Estimated by a model fitted to DFT

polar orthorhombic HfO2, C at a site normally held by O and Nb at a site normally held by Hf side by side; ML-predicted HSE06 (remark: shallow levels aren't counted); thermodynamic -3/-4 level above the valence band 5.85 eV
tungstenite (WS2) [P63/mmc], silver replacing a tungsten atom paired with substitutional germanium on the tungsten sublattice; ML-estimated HSE06; binding energy when E_F lies at the valence band's top 0.37 eV
SiC, As(i)^+3, 3C; surrogate r2SCAN; energy barrier for diffusion (excluding formation) 3.41 eV
diamond cubic Si, interstitial Co atom immediately neighbouring Cl at an interstitial site; estimated HSE06; binding energy in the neutral charge state 0.93 eV
monoclinic ZrO2, B_Zr-V_O complex; ML-estimated HSE06; binding energy at E_F = mid-gap 1.65 eV
anatase TiO2 [I41/amd], F on the O site paired with substitutional Li on the Ti sublattice; estimated HSE06 (remark: shallow levels aren't counted); thermodynamic 0/-2 level above the valence band 1.45 eV
wurtzite AlN [P63mc], single Te atom replacing N and S substituting for N side by side; ML-HSE06 (remark: shallow levels aren't counted); ε(+2/+1) above the valence band maximum 4.73 eV
Al2O3, interstitial N in the -1 charge state, corundum; surrogate r2SCAN; migration barrier 1.76 eV
β-Ga2O3, interstitial Se carrying total charge +4; ML-r2SCAN; rate-limiting migration barrier 1.21 eV
Si3N4, Mn(i)^+1, β-phase; ML-predicted r2SCAN; migration barrier 0.22 eV
zinc-blende GaP, Pt interstitial [+2]; surrogate r2SCAN; long-range migration barrier 1.04 eV
cubic diamond (C), As substituting for C directly beside an extra O atom between lattice sites; estimated HSE06 (remark: shallow levels aren't counted); E(+1/-1) − E_VBM 2.69 eV
wurtzite GaN, single C atom replacing Ga as a nearest neighbour of one Y atom in place of a host Ga atom; surrogate HSE06 (remark: shallow levels aren't counted); (+1/0) level measured from the valence band maximum 3.04 eV
hexagonal La2O3, Ta(i)^+2; estimated HSE06; migration barrier 1.55 eV
CaF2 [Fm-3m], vacancy-mediated Lu_Ca (V_Ca partner) in charge state -1, fluorite-type; ML-estimated r2SCAN; migration enthalpy 2.88 eV
bixbyite In2O3 [Ia-3], calcium in place of one indium atom paired with a calcium atom occupying an indium site; ML-predicted HSE06; binding energy of the pair in charge state -2 -0.46 eV
alpha-quartz SiO2 [P3221], nearest-neighbor pair of Ba substituting for Si and As in place of one Si atom; ML-predicted HSE06 (remark: shallow levels aren't counted); ε(+2/+1) − E_V 0.56 eV
bulk hexagonal BN, K_B substitution next to Ti substituting for B; ML-estimated HSE06 (remark: shallow levels aren't counted); transition level for +3/+1 relative to the VBM 0.06 eV
romarchite (SnO), As on Sn's site next to B on Sn's site; estimated HSE06; fixed-charge binding energy for As_Sn(+1) + B_Sn(+1) → As_Sn–B_Sn(+2) 0.2 eV
InGaZnO4 [P2/m], P on Zn's site next to Si on Zn's site, an ordered alloy; surrogate HSE06 (remark: shallow levels aren't counted); thermodynamic +5/+3 level above the valence band 1.8 eV
GeO2 [P42/mnm], C migration by the vacancy mechanism, rutile, on Ge's site, paired with a vacancy of Ge, charge -4; ML-predicted r2SCAN; migration barrier 2.82 eV
HfZrO4 [Pc], Ag on Zr's site next to Ga on Hf's site, an ordered alloy; ML-predicted HSE06 (remark: shallow levels aren't counted); (+1/0) level measured from the valence band maximum 0.53 eV
zircon, ZrSiO4, Lu on Si's site next to Mn on Si's site; ML-predicted HSE06; fixed-charge binding energy for Lu_Si(-1) + Mn_Si(-2) → Lu_Si–Mn_Si(-3) -0.57 eV
rutile SnO2, Ag on Sn's site next to In on Sn's site; ML-predicted HSE06 (remark: shallow levels aren't counted); -2/-3 thermodynamic level (from VBM) 1.98 eV
wurtzite ZnO, complex of a B atom occupying a Zn site and a S atom occupying an O site; surrogate HSE06; binding energy (positive if they attract) (B_Zn(+1) + S_O(0) → B_Zn–S_O(+1)) 0.39 eV